Machine-learning estimates, not calculations

Os(0001) on ZrC(110) (rock salt structure) by surrogate r²SCAN+rVV10 (remark: this method has passed no lab check, and failed one on pairs that react) => interface separation energy 4.8 J m⁻²
Tm(10-10) [P63/mmc] deposited on LaCu2(0001) [P6/mmm] by surrogate r²SCAN+rVV10 => work of separation per unit area 2.89 J m⁻²
GdInO3(10-10) [P63cm] deposited on Ba2PdF6(100) [Cmce] by surrogate r²SCAN+rVV10 => work of separation per unit area 1.7 J m⁻²
TiRu(110) [Pm-3m] deposited on BeF2(10-11) [P3121] by surrogate r²SCAN+rVV10 (remark: this method failed a lab check: work of separation) => work of separation per unit area 1.2 J m⁻²
TlBiTe2(01-12) [R-3m] deposited on FeBO3(0001) [R-3c] by surrogate r²SCAN+rVV10 => work of separation per unit area 1.16 J m⁻²
ZrN(100) [Fm-3m] deposited on PtSi(101) [Pnma] by surrogate r²SCAN+rVV10 => work of separation per unit area 2.42 J m⁻²
GeSe(100) [Pnma] deposited on MgS(100) [Fm-3m] by surrogate r²SCAN+rVV10 => work of separation per unit area 0.38 J m⁻²
Mg(0001) [P63/mmc] deposited on PbSe(111) [Fm-3m] by surrogate r²SCAN+rVV10 (remark: this method failed a lab check: work of separation) => work of separation per unit area 0.41 J m⁻²
MoSi2(101) [I4/mmm] deposited on YRh2(110) [Fd-3m] by surrogate r²SCAN+rVV10 => work of separation per unit area 4.17 J m⁻²
HoRh(110) [Pm-3m] deposited on InTe(110) [Fm-3m] by surrogate r²SCAN+rVV10 => work of separation per unit area 1.82 J m⁻²
Pt2Ge3(100) [Pnma] deposited on AuSn4(001) [Ccce] by surrogate r²SCAN+rVV10 => work of separation per unit area 2 J m⁻²
Im-3m Mo(110) on I4/mmm Bi2O2Se(101) by surrogate r²SCAN+rVV10 (remark: this method failed a lab check: work of separation) => work of separation per unit area 2.38 J m⁻²
Nb3Sn(110) [Pm-3n] deposited on RhSi(110) [P213] by surrogate r²SCAN+rVV10 => work of separation per unit area 4.49 J m⁻²
I41md NbP(001) on Fm-3m AgBr(100) by surrogate r²SCAN+rVV10 (remark: this method failed a lab check: work of separation) => work of separation per unit area 2.01 J m⁻²
NbPd3(001) [I4/mmm] deposited on BaSrTi2O6(110) [I4mm] [perovskite (100)] by surrogate r²SCAN+rVV10 (remark: this method failed a lab check: work of separation) => work of separation per unit area 2.7 J m⁻²
Ca(001) on NbSi2(0001) (C40 structure) by surrogate r²SCAN+rVV10 (remark: this method has passed no lab check, and failed one on pairs that react) => interface separation energy 1.93 J m⁻²
Mo3B2(100) [P4/mbm] deposited on PtGe2(101) [Pnnm] by surrogate r²SCAN+rVV10 => work of separation per unit area 3.74 J m⁻²
TiB(101) [Pnma] deposited on Cu3Al(100) [Pmmn] by surrogate r²SCAN+rVV10 => work of separation per unit area 3.49 J m⁻²
Im-3m Cs(100) on Cmcm TaB(111) by surrogate r²SCAN+rVV10 => work of separation per unit area 0.98 J m⁻²
YSi(010)/CuZn(110) interface by surrogate r²SCAN+rVV10 (remark: this method has passed no lab check, and failed one on pairs that react) => interface separation energy 2.18 J m⁻²
P63/mmc InGaO3(0001) on Fm-3m CaS(100) by surrogate r²SCAN+rVV10 => work of separation per unit area 0.7 J m⁻²
Pm-3m LaPb3(100) on C2/c BiVO4(010) by surrogate r²SCAN+rVV10 (remark: this method failed a lab check: work of separation) => work of separation per unit area 1.55 J m⁻²
Ti3Se4(10-10) [P63/m] deposited on Li(110) [Im-3m] by surrogate r²SCAN+rVV10 => work of separation per unit area 1.59 J m⁻²
R-3m B13C2(0001) on P63/mmc Hf3Al3C5(0001) by surrogate r²SCAN+rVV10 => work of separation per unit area 3.19 J m⁻²